ML-r²SCAN+rVV10 gives NbAs2(10-1) grown on trigonal SiO2(10-11), fit 2 (remark: this method failed a lab check) a work of separation W_sep of 1.39 J m⁻².

ML-HSE06 + spin-orbit coupling gives the In0.875Al0.0625Ga0.0625As/InP interface, coherently strained to (001)-oriented InAs (remark: this method failed a lab check) an E_c(InP) - E_c(In0.875Al0.0625Ga0.0625As) of 0.39 eV.

ML-r2SCAN predicts that chromium [#217] has an average linear thermal expansivity at T = 300 K of 10.7 ppm/°C.

ML-HSE06 predicts that Co on Mg's site in SrLaMgTaO6 [Pc] (remark: further charges may be stable) has a (+1/0) level relative to the valence band maximum of 1.84 eV.

ML-r2SCAN gives Mn2AlF [P4/nmm] a bulk modulus of 68 GPa.

ML-r²SCAN+rVV10 gives LuPdP [Pnma] an estimated band gap of 0.00 eV.

ML-r²SCAN+rVV10 predicts that RuAl(110) bonded to Sb2O3(100) (valentinite structure) (remark: this method failed a lab check) has a work of separation W_sep of 0.82 J m⁻².

ML-r2SCAN gives TiNbCr [#107] an ω_p of 4.77 eV.